Machine-learning estimates, not calculations

[ML-r2SCAN+rVV10] Na₂Se(111)/MgI₂(0001): ideal work of separation (W_sep) = 0.2 J m⁻²
[ML-r2SCAN+rVV10] Mo(110)/TlCl(100) (remark: this method failed a lab check: work of separation): ideal work of separation (W_sep) = 0.6 J m⁻²
[ML-r2SCAN+rVV10] Ti₂C(110)/AlB₂(101̄1): ideal work of separation (W_sep) = 4.5 J m⁻²
[ML-r2SCAN+rVV10] Fe(110)/rutile-type SnO₂(100) (remark: this method failed a lab check: a work of adhesion's change between two substrates): separation work = 3 J m⁻²
[ML-r2SCAN+rVV10] Fm-3m Pd(110) on P42/mnm Bi2MgO6(110) (remark: this method failed a lab check: work of separation): ideal work of separation (W_sep) = 2.6 J m⁻²
[ML-r2SCAN+rVV10] YSb(100)/Mo₅Si₃(100): ideal work of separation (W_sep) = 2.4 J m⁻²
[ML-r2SCAN+rVV10] TbHg(110)/FeAl₆(100): ideal work of separation (W_sep) = 2.3 J m⁻²
[ML-r2SCAN+rVV10] Ag₂F(101̄0)/MgAu(110): ideal work of separation (W_sep) = 2.2 J m⁻²
[ML-r2SCAN+rVV10] Zr₃O(0001)/LiO(0001) (remark: this method failed a lab check: work of separation): ideal work of separation (W_sep) = 11.3 J m⁻²
[ML-r2SCAN+rVV10] La₄Ti₃O₁₂(0001)/SrMg₂Sb₂(0001): ideal work of separation (W_sep) = 0.9 J m⁻²
[ML-r2SCAN+rVV10] SrGa₄(112)/SrTl(100): ideal work of separation (W_sep) = 1.3 J m⁻²
[ML-r2SCAN+rVV10] W₂C(101)/MoP(101̄1): ideal work of separation (W_sep) = 4.1 J m⁻²